Machine-learning estimates, not calculations

* cubic GeTe(111) covered by Pd<sub>2</sub>B(110): surrogate r²SCAN+rVV10 (remark: this method failed a lab check: work of separation) work of separation 1.5 J/m2